Surrogate-model predictions

With ML-predicted hybrid DFT (HSE06), we obtain for the N_O-Fe_Hf associate in monoclinic hafnium dioxide (remark: shallow levels aren't counted) an E(2+/+) - E_VBM of 1.81 eV.
Calculations on the Feᵢ-Pd_C associate in 4H-carborundum in P6₃mc with surrogate hybrid DFT (HSE06) yield an Eb (positive = bound) for Pd_C⁺ + Feᵢ⁺ ⇌ (Pd_C-Feᵢ)²⁺ of 0.64 eV.